Machine-learning estimates, not calculations

At the estimated r2SCAN+rVV10 level, P6/mmm ScB2(0001) on Immm Nb3B4(001) shows a W_sep of 5.5 J m⁻².
According to estimated r2SCAN+rVV10, the silica (0001) (quartz type)/zirconium (0001) interface (remark: this method failed a lab check: a work of adhesion's change between two substrates) has a W_sep of 0.5 J m⁻².
According to estimated r2SCAN+rVV10, SnF3 (100) deposited on indium arsenide (100) has a W_sep of 0.6 J m⁻².
According to estimated r2SCAN+rVV10, cobalt disulfide (100) deposited on ruthenium disulfide (100) (remark: this method failed a lab check: work of separation) has a W_sep of 1.4 J m⁻².
At the estimated r2SCAN+rVV10 level, tantalum disilicide (10-11) deposited on dicalcium germanide (001) (remark: this method failed a lab check: work of separation) shows a W_sep of 1.9 J m⁻².
At the estimated r2SCAN+rVV10 level, LiPb (10-11) deposited on HoTl (111) shows a W_sep of 1.5 J m⁻².
According to estimated r2SCAN+rVV10, iridium (100) deposited on hafnium diselenide (0001) (remark: this method failed a lab check: work of separation) has a W_sep of 1.3 J m⁻².
At the estimated r2SCAN+rVV10 level, strontium sulfide (100) deposited on CaAgP (10-10) shows a W_sep of 0.8 J m⁻².
According to estimated r2SCAN+rVV10, zinc tin phosphide (110) deposited on indium monosulfide (100) has a W_sep of 0.6 J m⁻².
At the estimated r2SCAN+rVV10 level, P6/mmm VB2(10-12) on P4/nmm LaSF(001) (remark: this method failed a lab check: work of separation) shows a W_sep of 1.8 J m⁻².
According to estimated r2SCAN+rVV10, Nb2Se (001) deposited on t-HfO2 (001) (remark: this method failed a lab check: work of separation) has a W_sep of 1.1 J m⁻².
At the estimated r2SCAN+rVV10 level, Pm-3m SrHg(111) on Pnma LaInO3(110) (remark: this method failed a lab check: work of separation) shows a W_sep of 1.6 J m⁻².
According to estimated r2SCAN+rVV10, Sr3SiO (010) deposited on cesium zirconium chloride (100) has a W_sep of 0.6 J m⁻².
At the estimated r2SCAN+rVV10 level, LaRh2 (100) deposited on MgAs4 (101) (remark: this method failed a lab check: work of separation) shows a W_sep of 2.5 J m⁻².
At the estimated r2SCAN+rVV10 level, rubidium hexachloroplatinate (100) deposited on scandium niobate (010) shows a W_sep of 0.3 J m⁻².
According to estimated r2SCAN+rVV10, gallium fluoride (01-12) deposited on gadolinium aluminate (001) has a W_sep of 2.2 J m⁻².
According to estimated r2SCAN+rVV10, F-43m LiAlSi(100) on Pa-3 RuSe2(100) has a W_sep of 2.1 J m⁻².
According to estimated r2SCAN+rVV10, scandium trialuminide (100) deposited on ThNi2 (10-11) has a W_sep of 3.2 J m⁻².
According to estimated r2SCAN+rVV10, CaZnF4 (112) deposited on Ag2BaSnS4 (001) has a W_sep of 0.7 J m⁻².
At the estimated r2SCAN+rVV10 level, terbium monotelluride (100) deposited on Nb4N5 (001) shows a W_sep of 1.1 J m⁻².
At the estimated r2SCAN+rVV10 level, ditantalum boride (001) deposited on MgPd (100) shows a W_sep of 3.9 J m⁻².
According to estimated r2SCAN+rVV10, Fm-3m ScS(100) on P-3m1 CaMg2N2(0001) (remark: this method failed a lab check: work of separation) has a W_sep of 0.7 J m⁻².
At the estimated r2SCAN+rVV10 level, Fm-3m Th(110) on Pnma PtGe(001) shows a W_sep of 3.5 J m⁻².
At the estimated r2SCAN+rVV10 level, the Al-terminated 211 MAX-structured Ta2AlC (0001)/lanthanum (001) interface (remark: this method has passed no lab check, and failed one on pairs that react) shows a W_sep of 2.3 J m⁻².
At the estimated r2SCAN+rVV10 level, Fd-3m ScNi2(100) on Fm-3m Co2FeAl(111) shows a W_sep of 4.2 J m⁻².
At the estimated r2SCAN+rVV10 level, Cmcm ZrTe5(010) on Pnma SnSe(100) (remark: this method failed a lab check: work of separation) shows a W_sep of 0.3 J m⁻².
At the estimated r2SCAN+rVV10 level, SrMg (100) deposited on Sr3SnO (100) shows a W_sep of 1.3 J m⁻².
At the estimated r2SCAN+rVV10 level, bismuth ferrite (11-20) deposited on rhombohedral lanthanum aluminate (10-14) shows a W_sep of 3.3 J m⁻².
According to estimated r2SCAN+rVV10, I41/a SrMoO4(001) on P4/nmm BiOF(001) has a W_sep of 0.8 J m⁻².
According to estimated r2SCAN+rVV10, InGaO3 (0001) deposited on cubic strontium zirconate (110) has a W_sep of 2 J m⁻².
At the estimated r2SCAN+rVV10 level, Nb3Si2 (110) deposited on Zr3AlN (001) shows a W_sep of 3.7 J m⁻².
According to estimated r2SCAN+rVV10, dititanium carbide (111) deposited on TiTc (100) has a W_sep of 5.2 J m⁻².